# Approximate values from a learned model

## SrPdN (P4₂/mmc, no. 131), migration of the N interstitial, path: the easiest
ML-r2SCAN on a learned potential's paths results
diffusion energy barrier: 1.08 eV

## C₂₀H₃₈N₂O₈ (P1̄, no. 2), O vacancy diffusion, ion charge: -2, path: the easiest
ML-r2SCAN on a learned potential's paths results
diffusion energy barrier: 1.08 eV

## GeO₂ (Pbca, no. 61), O vacancy diffusion, ion charge: -2, path: the easiest
ML-HSE06 on a learned potential's paths results
diffusion energy barrier: 1.28 eV

## Bi₂O₂S (I4/mmm, no. 139), Bi vacancy diffusion, ion charge: 3, path: the easiest
ML-r2SCAN on a learned potential's paths results
diffusion energy barrier: 2.19 eV

## NaSc₂AsS₂ (C222₁, no. 20), migration of the S interstitial, path: the easiest
ML-r2SCAN+rVV10 on a learned potential's paths results
diffusion energy barrier: 0.56 eV

## CdZnTe2 (R3m), Te migration by the interstitial mechanism, path: the easiest
ML-r2SCAN+rVV10 on a learned potential's paths results
diffusion energy barrier: 0.16 eV

## CaEu₂In₆Sn₃ (I4mm, no. 107), migration of the In interstitial, path: the easiest
ML-r2SCAN on a learned potential's paths results
diffusion energy barrier: 0.25 eV

## SrSnPbN₂O₈ (P2/m, no. 10), migration of the N interstitial, ion charge: 2, path: the easiest
ML-r2SCAN on a learned potential's paths results
diffusion energy barrier: 0.95 eV

## HgAl2Se4 (I-4), Hg migration by the interstitial mechanism, charge: 2, path: the easiest
ML-r2SCAN+rVV10 on a learned potential's paths results
diffusion energy barrier: 0.69 eV

## Li₄GeSiO₆ (Pmn2₁, no. 31), Li vacancy diffusion, ion charge: 1, path: the easiest
ML-HSE06 on a learned potential's paths results
diffusion energy barrier: 0.55 eV

## PbMoS3 (P4mm), Pb migration by the vacancy mechanism, charge: 2, path: the easiest
ML-r2SCAN on a learned potential's paths results
diffusion energy barrier: 1.49 eV

## HfGe (Pnma), Ge migration by the interstitial mechanism, path: the easiest
ML-r2SCAN on a learned potential's paths results
diffusion energy barrier: 0.50 eV

## Al₂Ge₁₃Te₃Se₄S₉ (Amm2, no. 38), Ge vacancy diffusion, ion charge: 2, path: the easiest
ML-HSE06 on a learned potential's paths results
diffusion energy barrier: 0.92 eV

## Tb₄HfAl₁₅ (R3̄m, no. 166), Al vacancy diffusion, path: the easiest
ML-r2SCAN on a learned potential's paths results
diffusion energy barrier: 0.60 eV

## Zn2SnO4 (P4122), Zn migration by the vacancy mechanism, charge: 2, path: the easiest
ML-HSE06 on a learned potential's paths results
diffusion energy barrier: 0.33 eV

## ScPO₄ (I4₁/amd, no. 141), Sc vacancy diffusion, ion charge: 3, path: the easiest
ML-r2SCAN on a learned potential's paths results
diffusion energy barrier: 2.67 eV